Machine-learning estimates, not calculations

| formula | symmetry | case | theory | remark | result |
|---|---|---|---|---|---|
| zinc-blende ZnTe | - | Cu–Ge defect pair (Cu_i–Ge_Zn) | estimated HSE | shallow levels aren't counted | transition level above valence band (+3/+1) 0.39 eV |
| fcc Ag | Fm-3m | He hopping between interstitial positions | ML-estimated r²SCAN | - | migration barrier 0.12 eV |
| β-Ga2O3 | C2/m | Sr on Ga's site next to interstitial C | ML-HSE | - | binding energy (positive if they attract) (Fermi level at the conduction band's bottom) 0.38 eV |
| HfO2 | Pca21 | Ti on Hf's site next to W on Hf's site | ML-estimated HSE | - | binding energy (positive if they attract) (between neutral defects) 0.13 eV |
| bixbyite Y2O3 | Ia-3 | Ge hopping between interstitial positions, q=+2 | ML-estimated r²SCAN | - | migration barrier 1.5 eV |
| InGaZnO4 | P2/m | S on O's site next to interstitial F, an ordered alloy | ML-predicted HSE | shallow levels aren't counted | transition level above valence band (+1/-1) 1.81 eV |
| monoclinic ZrO2 | P21/c | Be on Zr's site next to Te on O's site | ML-estimated HSE | shallow levels aren't counted | transition level above valence band (0/-2) 2.63 eV |
| rhombohedral LaAlO3 | R-3c | C–Fe defect pair (C_i–Fe_La) | ML-estimated HSE | - | binding energy (positive if they attract) (Fe_La(-1) + C_i(+4) → Fe_La–C_i(+3)) 2.79 eV |
| β-Si3N4 | P6_3/m | Pd hopping between interstitial positions, q=+2 | ML-r²SCAN | - | migration barrier 0.39 eV |
| zinc-blende AlAs | F-43m | Mo hopping between interstitial positions, q=+1 | ML-estimated r²SCAN | - | migration barrier 1.45 eV |
| wurtzite GaN | P6_3mc | O–H defect pair (O_i–H_i) | ML-HSE | - | binding energy (positive if they attract) (Fermi level at the valence band's top) 0.56 eV |
| B1 MgO | - | Cu–Ga defect pair (Cu_i–Ga_Mg) | surrogate HSE | - | binding energy (positive if they attract) (between neutral defects) 1.81 eV |
| C | Fd-3m | Ge on C's site next to Te on C's site | surrogate HSE | shallow levels aren't counted | transition level above valence band (+1/0) 3.18 eV |
| zinc-blende InP | F-43m | Pt hopping between interstitial positions, q=+2 | ML-predicted r²SCAN | - | migration barrier 1.08 eV |
| zinc-blende ZnSe | F-43m | In on Zn's site next to interstitial Na | ML-HSE | - | binding energy (positive if they attract) (In_Zn(+1) + Na_i(+1) + 2 e⁻ → In_Zn–Na_i(0)) -0.12 eV |
| La2O3 | P-3m1 | Ni migration by the interstitial mechanism, hexagonal, charge +1 | ML-estimated HSE | - | migration barrier 0.64 eV |
| bulk 2H-MoS2 | P6_3/mmc | He hopping between interstitial positions, q=+2 | estimated HSE | - | migration barrier 0.91 eV |
| tungstenite (WS2) | P6_3/mmc | Ti–C defect pair (Ti_W–C_W) | ML-HSE | - | binding energy (positive if they attract) (between neutral defects) 0.42 eV |
| zinc-blende SiGe | F-43m | S–B defect pair (S_Ge–B_Ge), chemically ordered alloy | ML-estimated HSE | - | binding energy (positive if they attract) (B_Ge(-1) + S_Ge(0) → B_Ge–S_Ge(-1)) 0.1 eV |
| CuAu-type InGaAs2 | - | Ge–C defect pair (Ge_In–C_In), chemically ordered alloy | estimated HSE | shallow levels aren't counted | transition level above valence band (+2/+1) 0.6 eV |
| diamond cubic Si | - | Cr–Sb defect pair (Cr_i–Sb_Si) | surrogate HSE | shallow levels aren't counted | transition level above valence band (+2/+1) 0.7 eV |
| diamond-cubic Ge | Fd-3m | P–Nb defect pair (P_Ge–Nb_Ge) | surrogate HSE | - | binding energy (positive if they attract) (Nb_Ge(-1) + P_Ge(+1) → Nb_Ge–P_Ge(0)) 0.77 eV |
| tetragonal SrTiO3 | - | Si–B defect pair (Si_O–B_Ti) | ML-estimated HSE | - | binding energy (positive if they attract) (B_Ti(0) + Si_O(+6) → B_Ti–Si_O(+6)) 2.21 eV |
| HfZrO4 | Pc | Y–N defect pair (Y_Hf–N_O), chemically ordered alloy | surrogate HSE | - | binding energy (positive if they attract) (between neutral defects) 1.51 eV |
| 3C-SiC | - | Al–Al defect pair (Al_Si–Al_C) | estimated HSE | shallow levels aren't counted | transition level above valence band (+1/0) 0.88 eV |
| α-quartz SiO2 | P3_221 | Li–As defect pair (Li_i–As_Si) | ML-HSE | shallow levels aren't counted | transition level above valence band (+2/+1) 2.83 eV |
| 2H-AlN | - | Ga–Cl defect pair (Ga_Al–Cl_N) | surrogate HSE | - | binding energy (positive if they attract) (between neutral defects) 0.67 eV |
| zinc-blende GaAs | F-43m | Se on As's site next to Ta on Ga's site | ML-predicted HSE | shallow levels aren't counted | transition level below conduction band (+3/+2) 1.28 eV |
| bixbyite In2O3 | - | Ta–Mg defect pair (Ta_In–Mg_In) | estimated HSE | shallow levels aren't counted | transition level below conduction band (+2/+1) 2.45 eV |
| C-type Sc2O3 | - | N–C defect pair (N_i–C_Sc) | ML-predicted HSE | shallow levels aren't counted | transition level above valence band (+2/0) 2.37 eV |
| cubic GaP | - | Se–N defect pair (Se_P–N_P) | estimated HSE | - | binding energy (positive if they attract) (N_P(0) + Se_P(+1) → N_P–Se_P(+1)) 0.04 eV |
| wurtzite BeO | P6_3mc | La–B defect pair (La_Be–B_Be) | estimated HSE | - | binding energy (positive if they attract) (Fermi level at the conduction band's bottom) 1.6 eV |